About these data: all values are estimated by a machine-learned model of the named method and are neither calculated nor measured. Some random noise has been added.

Within estimated r2SCAN, the film-substrate work of separation (including relaxation, with the impurity remaining on the surface where it is more stable) for the Al3Sc(111)/WSi2(001) (molybdenum disilicide structure) boundary decorated with B at a coverage of 0.33 ML (remark: not checked against measurements) comes to 1.90 J/m².
Modelling rock salt-type ZrN(110) coated with Ni(111), with C at a dose of 3.4e14 cm^-2 at the boundary (remark: not checked against measurements) with estimated r2SCAN, one finds that the impurity-modified work of separation is 3.74 J/m2.
[estimated r2SCAN+rVV10] The relaxed work of separation (cost per unit area of detaching the film, with the impurity on the more favourable face) for Ga(010) bonded to BeO(11-20) (wurtzite structure) with 8.9e14 B atoms per square centimetre in between (remark: this method failed a lab check: a work of adhesion's change between two substrates) is 0.5 J/m².
Using estimated r2SCAN+rVV10, we find that the relaxed interfacial work of separation for a film of Pb(001) on Mo2C(101) (ζ-Fe2N structure) with 10.2 Si atoms per square nanometre at the interface (remark: this method has passed no lab check, and failed one on pairs that react) is 1.1 J/m².
For the work of adhesion (energy per area to part the interface into relaxed surfaces, leaving the impurity where the energy is lower) of Cu(111) in contact with ZrC(001) (rock salt structure) across an interface containing 2/3 ML of Cl (remark: not checked against measurements), estimated r2SCAN yields 1.7 J/m2.
Density functional theory with estimated r2SCAN puts the relaxed separation work (lower of the values for leaving the impurity on the film or on the substrate) for the In(101)/LiF(110) (rock salt structure) boundary decorated with 6.0e14 atoms/cm² of H (remark: not checked against measurements) at 0.19 J/m2.
